These calculated values have been blurred a little, so none is exact

Mg incorporated on the Si sublattice complexed with O incorporated on the C sublattice (Mg_Si–O_C) in 4H-carborundum was studied in approximate HSE06, where its (0/-) level relative to the valence band maximum equals 2.91 eV.
A Sc monovacancy (V_Sc) in cubic scandium sesquioxide was studied in approximate HSE06 (remark: the host may rearrange around v_Sc(+2); the host may rearrange around v_Sc(+1); a lower state of v_Sc(+2) may be missing), where its (2+/+) level relative to the valence band maximum equals 1 eV.
A Ge monovacancy complexed with an O monovacancy (V_Ge–V_O) in alpha-quartz germanium(IV) oxide was studied in approximate HSE06 (remark: the host may rearrange around v_Ge–v_O(0); v_Ge–v_O(0) may not be converged; v_Ge–v_O can rearrange into a lower defect), where its (0/2-) level relative to the valence band maximum equals 4.33 eV.
La on Hf's site next to Y on Zr's site in HfZrO4 (Pc) (an ordered alloy) was studied in approximate HSE06, where its (0/2-) level relative to the valence band maximum equals 0.62 eV.